These calculated values have been blurred a little, so none is exact

approximate HSE06 gives one Sn atom in place of a host Ga atom immediately neighbouring P occupying one N site in wurtzite GaN a reaction energy gain for P_N(0) + Sn_Ga(+1) → P_N–Sn_Ga(+1) of -0.32 eV.
approximate HSE06 predicts that Sc substituting for Hf in the first coordination shell of substitutional Al on the Hf site in polar orthorhombic HfO2 (remark: the host may rearrange around Al_Hf–Sc_Hf(0)) has a reaction energy gain for Al_Hf(0) + Sc_Hf(0) → Al_Hf–Sc_Hf(0) of 1.81 eV.
approximate HSE06 gives an Ag_Zn substitution next to substitutional Li on the Zn sublattice in wurtzite ZnO (remark: Li_Zn probably holds its hole too weakly here) a binding energy for Ag_Zn(0) + Li_Zn(-1) → Ag_Zn–Li_Zn(-1) of 0.13 eV.
approximate HSE06 predicts that the N-on-B substitution immediately neighbouring interstitial H in h-BN (remark: the host may rearrange around N_B(-1)) has a binding energy associated with N_B(-1) + H_i(-1) → N_B–H_i(-2) of 1.8 eV.
approximate HSE06 gives C on O's site next to Ga on Zr's site in monoclinic ZrO2 a binding energy with pair and constituents neutral of 3.77 eV.
approximate HSE06 predicts that Y substituting for Al with C occupying one N site as its nearest neighbour in wurtzite AlN in P63mc has an energy gain upon C_N(+3) + Y_Al(0) → C_N–Y_Al(+3) of 1.24 eV.
approximate HSE06 predicts that substitutional Ti on the Hf sublattice beside C on the O site in Hf0.5Zr0.5O2 in hafnia's polar orthorhombic form, with Hf and Zr in alternate (001) planes has a binding energy (positive if they attract) (C_O(-2) + Ti_Hf(0) → C_O–Ti_Hf(-2)) of 0.98 eV.
approximate HSE06 gives a complex of a Ge atom occupying an Al site and Zr at an Al site in α-Al2O3 (remark: some electrons of Ge_Al–Zr_Al(-3) may be the host's own) a binding energy (positive if they attract) (Ge_Al(-2) + Zr_Al(-1) → Ge_Al–Zr_Al(-3)) of 1.43 eV.
approximate HSE06 predicts that substitutional magnesium on the silicon sublattice next to a F_i interstitial in α-quartz SiO2 (remark: Mg_Si–F_i(+1) can rearrange into a lower defect; the host may rearrange around Mg_Si–F_i(+1); Mg_Si–F_i can rearrange into a lower defect; the host may rearrange around Mg_Si(+1); a lower state of Mg_Si(+1) may be missing; F_i can rearrange into a lower defect) has a binding energy associated with Mg_Si(+1) + F_i(0) → Mg_Si–F_i(+1) of 1.6 eV.
approximate HSE06 gives the As_Si-F_i pair in 4H-SiC an association energy for As_Si(+1) + F_i(+1) → As_Si–F_i(+2) of -0.55 eV.
approximate HSE06 predicts that Mo replacing an In atom next to a Si atom occupying an In site in bixbyite In2O3 has a pair binding energy at total charge +3 of -0.08 eV.
approximate HSE06 predicts that a complex of a C_O substitution and a Sn atom occupying a Ga site in β-Ga2O3 in C2/m has a pair binding energy (C_O(-2) + Sn_Ga(+1) → C_O–Sn_Ga(-1)) of 1 eV.